ML estimates for possibly hypothetical materials (not first-principles results)

Crystal & Functional & Remark & Hole barrier [eV] \\
\hline
VSn2 contact on diamond(111) & ML-r²SCAN with HSE06 band edges & this method failed a lab check & 1.24 \\
La4Rh3 on AlGaN2(000-1) & ML-r²SCAN with HSE06 band edges & this method failed a lab check & 2.16 \\
NiBi2 on GaN(000-1) & ML-r²SCAN with HSE06 band edges & this method failed a lab check & 1.55 \\
YC2 contact on GaAs(001) & ML-r²SCAN with HSE06 band edges & this method failed a lab check & 0.85 \\
Sr5Si3 contact on AlGaN2(10-10) & ML-r²SCAN with HSE06 band edges & this method failed a lab check & 2.43 \\
ZrH contact on Si(110), with Ge segregation & ML-r²SCAN with HSE06 band edges & this method failed a lab check & 0.75 \\
ErAu2 contact on Si(110) & ML-r²SCAN with HSE06 band edges & this method failed a lab check; 4f levels left out & 0.58 \\
Ir2P contact on ZnO(0001) & ML-r²SCAN with HSE06 band edges & this method failed a lab check & 2.64 \\
CuTe contact on Cd2SeTe(110) & ML-r²SCAN with HSE06 band edges & this method failed a lab check & 0.85 \\
HfNi2Si2 contact on ZnTe(001) & ML-r²SCAN with HSE06 band edges & this method failed a lab check & 0.63 \\
IrO2 contact on Si(110) & ML-r²SCAN with HSE06 band edges & this method failed a lab check & 0.62 \\
PtBi contact on AlN(0001) & ML-r²SCAN with HSE06 band edges & this method failed a lab check & 3.09 \\
ZrCr2 contact on 6H-SiC(0001) & ML-r²SCAN with HSE06 band edges & this method failed a lab check & 2.07 \\
Hf5Si3 contact on Si(001), with Sb segregation & ML-r²SCAN with HSE06 band edges & this method failed a lab check & 0.82 \\
YIr2 contact on BAs(001) & ML-r²SCAN with HSE06 band edges & this method failed a lab check & 0.63 \\
NbCr2 contact on Ge(001) & ML-r²SCAN with HSE06 band edges & this method failed a lab check & 0.13 \\
HfMo2 on ZnO(10-10) & ML-r²SCAN with HSE06 band edges & this method failed a lab check & 2.75 \\
VAu2 contact on diamond(001) & ML-r²SCAN with HSE06 band edges & this method failed a lab check & 1.16 \\
ZrPt3 contact on ZnSe(001) & ML-r²SCAN with HSE06 band edges & this method failed a lab check & 1.16 \\
NbTe2 contact on AlN(0001) & ML-r²SCAN with HSE06 band edges & this method failed a lab check & 3.94 \\
MgRh on 6H-SiC(0001) & ML-r²SCAN with HSE06 band edges & this method failed a lab check & 1.59 \\
Zr3Au contact on c-BN(110) & ML-r²SCAN with HSE06 band edges & this method failed a lab check & 2.74 \\
TaPd2 contact on 3C-SiC(110) & ML-r²SCAN with HSE06 band edges & this method failed a lab check & 1.59 \\
HfB2 on N-terminated diamond(001) & ML-r²SCAN with HSE06 band edges & this method failed a lab check & 1.99 \\
Ti3Cu4 contact on AlGaN2(0001) & ML-r²SCAN with HSE06 band edges & this method failed a lab check & 2.98 \\
MoN on AlGaN2(10-10) & ML-r²SCAN with HSE06 band edges & this method failed a lab check & 2.31 \\
NiSi2 on GaN(0001) & ML-r²SCAN with HSE06 band edges & this method failed a lab check & 2.52 \\
AuSn contact on AlGaN2(000-1) & ML-r²SCAN with HSE06 band edges & this method failed a lab check & 1.76 \\
Zr3Si2 contact on GaN(10-10) & ML-r²SCAN with HSE06 band edges & this method failed a lab check & 2.38 \\
MgRh contact on AlN(10-10) & ML-r²SCAN with HSE06 band edges & this method failed a lab check & 2.60 \\
Hf2Si contact on ZnSe(001) & ML-r²SCAN with HSE06 band edges & this method failed a lab check & 1.35 \\
ScSn2 on Si(111), with segregated Se & ML-r²SCAN with HSE06 band edges & this method failed a lab check & 0.90 \\